Neural-network predictions for materials that may not exist.

[ML-r²SCAN] yttrium nickel sulfide Y6Ni2S in P21/c, No. 14, (100) surface plane: electron work function = 2.88 eV
[ML-r2SCAN+rVV10] Pd(001) on LiNbO3(11−20) (lithium niobate structure) (remark: this method failed a lab check): work of separation = 1.13 J/m²
[ML-r2SCAN with HSE06's shift] amorphous Al oxynitride with 64% N (remark: a learned potential made the glass; this method failed a lab check): estimated optical gap E_opt from Tauc extrapolation = 3.98 eV
[ML-r2SCAN+rVV10 with HSE06 band edges] Pm-3m KZnF3(100) on Cmc21 Bi2GeO5(100): valence-band offset (film minus the substrate) = -0.83 eV
[ML-r2SCAN+rVV10] monolayer SnS on VS2: work of adhesion W_adh for rigid separation = 0.40 J/m²
[ML-r²SCAN] palladium platinum sulfide PdPt4S5 in Cccm, No. 66, (151) surface plane: valence band maximum below the vacuum level = 5.69 eV
[ML-r²SCAN] NaSbO4H2 in P21/c, No. 14, (10-2) surface plane: energy of fluorine adsorption with the regularized-restored SCAN (r²SCAN) functional = 1.10 eV
[ML-r²SCAN] potassium molybdenum oxide KMo4O8 in I4/m, No. 87, (210) surface plane: energy of carbon adsorption with the regularized-restored SCAN (r²SCAN) functional = 3.09 eV
[ML-r²SCAN] manganese in rhodium at 550 K: free energy change per solute atom on segregation from the bulk to grain boundaries = -0.13 eV
[ML-r²SCAN] MgAg2SiSe4 in I-4, No. 82: effective mass of electrons = 0.183 m_e
[ML-r2SCAN+rVV10] 1L-MoSe2 on a ZrSiTe electrode: work of adhesion W_adh for rigid separation = 0.29 J/m²
[ML-HSE] CrGe2As4PSe13 in P21/m: high-frequency dielectric constant = 10.5
[ML-r²SCAN] Dy2O2Te in I4/mmm, No. 139: orientation-averaged linear expansion coefficient α(300 K) = 11.5 ppm/°C
[ML-r²SCAN] Ba2TmSc3AsPt8 in P-4m2, No. 115: plasma energy ħω_p = 3.41 eV
[ML-r2SCAN+rVV10 with HSE06 band edges] Fm-3m YH2 (110)/Fm-3m CaS (100) interface (remark: this method failed a lab check): Ec − EF at the interface = 0.28 eV
[ML-HSE06 + SOC] Ga0.4375Al0.5625N/In0.125Al0.5Ga0.375N heterojunction, (0001) orientation, at the in-plane lattice constant of AlN (remark: this method failed a lab check): valence-band offset (first layer minus the second layer) = -0.36 eV
[ML-r²SCAN] vanadium in nickel at 400 K: free energy change per solute atom on segregation from the bulk to grain boundaries = -0.20 eV
[ML-r2SCAN+rVV10] Ag8Cd8Al8Te21Se3 in I-42d, No. 122: modulus of elasticity in shear = 14.8 GPa
[ML-r2SCAN+rVV10] a-B0.67Al0.19Ba0.14O1.43 (remark: a learned potential made the glass): energy of formation from the elements = -2.81 eV per atom
[ML-r2SCAN with HSE06 band edges] lanthanum iron oxide La3FeO6 in Cmc21, No. 36, Fe_i, growth conditions giving the lowest defect formation energy (remark: further charges may be stable): defect formation energy at mid-gap = 1.92 eV
[ML-r²SCAN] La5Sn9Pd6Pt5 in Cmmm: E_form = -0.93 eV per atom
[ML-r2SCAN+rVV10] K2BAuSe7 in C2/m, No. 12: hole effective mass = 1.43 m_e
[ML-r²SCAN] Tl3O3N in R-3m, No. 166: hole effective mass = 1.25 m_e
[ML-r2SCAN+rVV10 with HSE06 band edges] C2/m HgCdO2(11-1) on F-43m InAs(110): valence-band offset (film minus the substrate) = -1.38 eV